Machine-learning estimates for real and hypothetical materials (not calculations):

| formula | space group | case | method | remark | result |
|---|---|---|---|---|---|
| a-W0.11Se0.55S0.34 | - | - | ML-r2SCAN with HSE06's shift | a learned potential made the glass; this method failed a lab check | predicted Tauc gap energy ET 1.60 eV |
| Ba6Sc6TaO18 | Iba2 | - | ML-r²SCAN | - | shear elastic modulus 72 GPa |
| a-Si–B–N (36 at.% Si, 39 at.% B and 25 at.% N, density 2.459 g/cm³) | - | - | ML-r2SCAN+rVV10 | a learned potential made the glass | ΔEf -0.25 eV per atom |
| a-Al0.55Ta0.25La0.2O1.75 | - | - | ML-r²SCAN | a learned potential made the glass | static dielectric constant 14.5 |
| Ba2Sn2AsP3 | C2, No. 5 | - | ML-r²SCAN | without LO-TO splitting | highest Γ-point phonon frequency 336 1/cm |
| Ta6Ti12Ga4SiC3 | R-3m, No. 166 | Ti diffusion via vacancies, path: the easiest | ML-r2SCAN on a learned potential's paths | - | Em 1.60 eV |
| TaAsO5(112) surface | P2_1/c, No. 14 | - | ML-r²SCAN | - | γ_surf 0.99 J/m2 |
| Y2Pd5Pt5 | R-3, No. 148 | - | ML-r²SCAN | - | ρ(300 K) 40.8 uOhm cm |
| film of crystalline Ir3Cu on ZrO2 | - | - | ML-r²SCAN | a learned potential made the glass; this method failed a lab check | gate electrode EWF 4.87 eV |
| AgRh5Zn4 | P4/mmm, No. 123 | - | ML-r²SCAN | - | predicted band-gap energy 0.00 eV |
| a-In0.11As0.41Se0.48 | - | - | ML-HSE06 | a learned potential made the glass | predicted band gap excluding tail states 1.98 eV |
| Rb2S(111) (Fm-3m)/GaAs(111)A (F-43m), lattice match 2 | - | - | ML-r2SCAN+rVV10 with HSE06 band edges | - | valence band lineup (Rb2S measured from GaAs) -1.45 eV |
| V(110)/α-cristobalite-type SiO2(101) interface | - | - | ML-r2SCAN+rVV10 with HSE06 band edges | - | ΦBn 3.17 eV |
| Cr2PoO8 | C2/m, No. 12 | - | ML-HSE06, on the structure from r2SCAN+rVV10 | - | high-frequency dielectric constant (HSE06) 4.99 |
| AgInGeSe4 | I-4, No. 82 | Ag vacancy defect (VAg), in the growth regime where the defect forms most readily | ML-r2SCAN+rVV10 with HSE06 band edges | further charges may be stable | formation energy ΔEf with the Fermi level at the center of the bandgap 0.25 eV |
| PaTaSi2F2 | C2/m, No. 12 | - | ML-HSE06 | - | predicted band-gap energy 0.00 eV |